Estimates from a network trained on simulations for known or invented materials.

compound; space group; case; method; remark; result
Hg0.5625Cd0.4375S0.75Se0.25/GaSb on GaAs(001); -; -; ML-HSE06+SOC; this method failed a lab check; electron barrier from the first layer into the second 1.12 eV
Pb(001)/WSi2(001) interface; -; -; ML-r²SCAN+rVV10; this method failed a lab check; work of separation 1.39 J/m²
La2CuTe4; P21/m; -; ML-DFT-HSE06; -; estimated band gap 0.00 eV
Pt; P63/mmc; dilute Se solute; ML-DFT-r2SCAN; -; heat of solution from its element 1.17 eV
Ir(111) on Ga2O3(100) (β-gallia structure); -; -; ML-r²SCAN+rVV10 with HSE06 band edges; -; electron barrier 0.96 eV
CsBa2NpO5; Immm, #71; Ba_Cs; ML-r²SCAN with HSE06 band edges; further charges may be stable; transition level above valence band (0/-1) 3.12 eV
Sr3Al2ZrO8; P-3m1, #164; -; ML-DFT-r2SCAN; -; estimated band gap 4.34 eV
Co2Si/Si(100) Schottky junction; -; -; ML-r²SCAN with HSE06 band edges; this method failed a lab check; electron barrier 0.59 eV